Crystal  Space group  Functional  Hyperbolic bandwidth [eV]
Sr3Ir4Al7  C2/m  ML-r²SCAN  0.00
monoclinic Ca3RhBi3  C2/m, #12  ML-r²SCAN  0.00
Ba2AuFe7  P-4m2  ML-r²SCAN  0.00
tetragonal ordered Ta1.5Nb0.5Pd  P4/mmm, #123  ML-r²SCAN  0.00
orthorhombic Mg3Rh3Zn  Cmmm, #65  ML-r²SCAN  0.00
tetragonal Y3Co2In  P4/mmm, #123  ML-r²SCAN  0.00
Ba2RhPt3Bi4  P-4m2  ML-r²SCAN+rVV10  0.00
orthorhombic YRuCu2  Amm2, #38  ML-r²SCAN  0.00
hexagonal Hf6RuCa2  P-62m, #189  ML-r²SCAN  0.00
monoclinic Ba2Zn2Sb3  C2/m, #12  ML-r²SCAN+rVV10  0.00
rhombohedral NbIn3  R-3m, #166  ML-r²SCAN  0.00
orthorhombic YMgSn  Cmcm, #63  ML-r²SCAN  0.00
trigonal YScRuO6  P-31c, #163  ML-r²SCAN  0.00
tetragonal La12CoBiTeAs9  P4/mmm, #123  ML-r²SCAN  0.00
rhombohedral ZnIr6Pb6Au9  R-3m, #166  ML-r²SCAN  0.00
hexagonal Y6Ir17  P-6m2, #187  ML-r²SCAN  0.00
hexagonal Y3Ir2AgZn3  P-62m, #189  ML-r²SCAN  0.00
LaRuIr2B  P4/mmm  ML-r²SCAN  0.00
hexagonal NdGa2  P6/mmm, #191  ML-r²SCAN  0.00
monoclinic LiPt5  C2/m, #12  ML-r²SCAN  0.00
orthorhombic Hf5Ta5Ti5V5Si12  Amm2, #38  ML-r²SCAN  0.00
TaMnNbAlRh2  P1  ML-r²SCAN  0.00
monoclinic Sc2Zr2As3  C2/m, #12  ML-r²SCAN  0.00
tetragonal ZrNi2Pt  P4/mmm, #123  ML-r²SCAN  0.00